At the ML-r2SCAN meta-GGA level, barium lead fluoride (Ba3PbF8) (space group I4/mmm) (calculated at 300 K) shows a heat-capacity-weighted mean anharmonic linewidth relative to frequency (%) of 5.11.
At the ML-r2SCAN meta-GGA level, Ca2MgB6O12 (space group R-3) (calculated at 300 K) shows a heat-capacity-weighted mean anharmonic linewidth relative to frequency (%) of 2.79.
According to ML-r2SCAN meta-GGA, lanthanum nickel aluminum sulfide (La3NiAlS7) (space group P6_3) (calculated at 300 K) has a heat-capacity-weighted mean anharmonic linewidth relative to frequency (%) of 2.12.
At the ML-r2SCAN meta-GGA level, B22P4S3 (space group C2/m) (at 300 K) shows a heat-capacity-weighted mean anharmonic linewidth relative to frequency (%) of 0.13.